| Compound | Symmetry | Theory | Remark | Result |
|---|---|---|---|---|
| Al3Sc(111) in contact with bixbyite-structured Sc2O3(110) | - | ML-r2SCAN+rVV10 with HSE06 band edges | - | n-SBH 1.6 eV |
| ZrSbRu2B | P4/mmm | ML-r2SCAN | - | shear elastic modulus 94 GPa |
| SrScCuSe3 | R-3m | ML-r2SCAN+rVV10 | - | hole eff. mass 0.6 m0 |
| Sc3Nb in contact with a-ZrO2 | - | ML-r2SCAN | a learned potential made the glass; this method failed a lab check | effective metal work function 3.6 eV |
| 56.1MgO-17La2O3-26.9TeO2 glass (mol%) | - | ML-r2SCAN | a learned potential made the glass | per-atom formation energy -2.7 eV atom⁻¹ |
| Cu3CdSbS5 | Pmn2_1 | ML-r2SCAN+rVV10 | - | estimated band gap E_g 0.0 eV |
| Ba3BeS4 | I-42m | ML-r2SCAN | - | static k value 14 |
| B3As2 | P-3m1 | ML-r2SCAN+rVV10 | - | estimated band gap E_g 1.4 eV |
| AuCu/c-BN(110) interface | - | ML-r2SCAN with HSE06 band edges | this method failed a lab check | n-SBH 2.5 eV |
| HfW2/InP(001) interface | - | ML-r2SCAN with HSE06 band edges | this method failed a lab check | n-SBH 0.3 eV |
| K2Tb6N2Te7 | Amm2 | ML-r2SCAN and r2SCAN+rVV10 | - | static k value 15 |
| bilayer of InS | - | ML-r2SCAN+rVV10 | this method failed a lab check | work of adhesion (W_ad) 0.24 J/m^2 |